Surrogate-model predictions for possibly hypothetical materials

Task: estimate the ML-r²SCAN result for a Mn1 Zn5(311) slab [Amm2].
Answer: workfunction 4.32 eV

Q: What does ML-r²SCAN give for Cs2Ca3AlCu2H13 [P21/c]?
A: The effective mass (holes) is 3.4 m_e.

Q: What does ML-GGA-PBEsol give for a Ca1 Ge2 Mg1 Si1(11-22) slab [P-3m1]?
A: The γ_surf is 0.76 J m⁻².

Task: estimate the ML-r²SCAN result for an Ag2 Mg6 Pd1(0001) slab [P-3m1].
Answer: OOH adsorption energy (r2SCAN) 2.09 eV

Q: What does ML-r2SCAN with HSE06 band edges give for a Mn_V center in O8 Sc1 Se2 V1 [P21/c] (remark: further charges may be stable)?
A: The (+/0) charge transition level above the VBM is 0.82 eV.

Task: estimate the ML-revTPSS result for Au5 Ca1 Cr1 W1 [I-4].
Answer: estimated band gap 0.00 eV

Q: What does ML-r²SCAN give for N2 Sc3 Zr3 [P-3m1]?
A: The elastic shear modulus is 57 GPa.

Q: What does ML-r²SCAN give for Au1 Ba5 Ti2 [I4/mcm]?
A: The formation energy from the elements is -0.02 eV per atom.

Q: What does ML-r²SCAN give for a neutral Va_F center in Cr1 F13 Ge2 Na1 [Pnma] (F-rich growth conditions)?
A: The ΔE_f is 2.83 eV.

Q: What does ML-HSE06 + SOC give for the InP0.875As0.125/Ga0.9375In0.0625Sb interface on In0.75Al0.25As(001) (remark: this method failed a lab check)?
A: The electron barrier from InAs0.125P0.875 into In0.0625Ga0.9375Sb is 0.53 eV.

Q: What does ML-r²SCAN give for As14 Ga5 Rb3 [P23]?
A: The formation energy from the elements is -0.37 eV per atom.

Q: What does ML-r2SCAN+rVV10 give for an O6 Ti1 Zr2(100) slab [C2]?
A: The γ_surf is 1.35 J m⁻².

Task: estimate the ML-r2SCAN+rVV10 result for Ni1 Sr1 [F-43m].
Answer: plasma frequency ω_p 2.78 eV

Task: estimate the ML-r2SCAN with HSE06 band edges result for a Va_B center in B6 Ge1 Li1 [Cmce] (remark: further charges may be stable).
Answer: (0/-) charge transition level above the VBM 1.59 eV

Q: What does ML-r2SCAN with HSE06 band edges give for a Nb_Ce center in ceria [Fm-3m] (defect formation energy minimized over growth conditions) (remark: further charges may be stable)?
A: The energy of defect formation with the Fermi level at the gap centre is 0.45 eV.

Q: What does an ML model of a learned potential give for amorphous silicon aluminum yttrium oxynitride (Al/(Si+Al+Y) = 0.3, Y/(Si+Al+Y) = 0.11, N/(N+O) = 0.37)?
A: The dens. is 3.09 g/cm³.

Q: What does ML-HSE06 with spin-orbit coupling where it matters, over all directions give for Nb4 O24 Ra8 Zr3 [P3m1]?
A: The m_e* is 1.26 m_e.

Task: estimate the ML-r²SCAN result for Ag1 La3 Rh2 [P4/mmm].
Answer: elastic shear modulus 17.0 GPa

Task: estimate the ML-r2SCAN+rVV10 result for a C14H10Cl4(001) slab [P21].
Answer: γ_surf 0.09 J m⁻²

Task: estimate the ML-r²SCAN result for C16H12N2O [P1].
Answer: total (electronic + ionic) dielectric constant 3.90

Task: estimate the ML-r2SCAN+U result for Mn8 O48 S7 Sc8 Se1 [P-31c] (at a temperature of 300 K).
Answer: isotopically pure lattice thermal conductivity 4.1 W/m-K

Q: What does ML-r2SCAN+rVV10 with HSE06 band edges give for interstitial S in Ga2SeS2 [I41md] (remark: further charges may be stable)?
A: The (+/0) charge transition level above the VBM is 0.40 eV.

Task: estimate the ML-r²SCAN result for Cu1 Ga5 Ni6 [Cmmm].
Answer: plasma frequency ω_p 6.08 eV

Task: estimate the ML-r²SCAN result for B3 N1 O1 S2 [P21/m].
Answer: estimated band gap 2.85 eV